Estimates, from a fitted model

Columns: ML-estimated bulk modulus [GPa]; ML-estimated volume per atom V₀ [Å³]; ML-estimated formation energy [eV per atom]; ML-estimated room-temperature thermal conductivity [W m⁻¹ K⁻¹]; ML-estimated θ_D [kelvin]
Cu1.71Ni0.29O = 118 12.36 -0.67 3.78 208
MgGeAs2 = 63 24.3 -0.34 8.4 296
CsK4NiRu2F15 = 33.1 15.85 -2.57 1.12 259
Ni6Sn5 = 131 16.04 -0.29 28.8 320
CoO5Si2 (Pbcn, #60) = 109 11.01 -2.66 4.36 609
K3LiO2 = 34.9 18.54 -1.45 2.16 321
YP2Pt2C = 164 15.62 -0.72 8.4 297
Ca3Sn0.98Si0.02H2 = 37.3 22.1 -0.68 1.92 341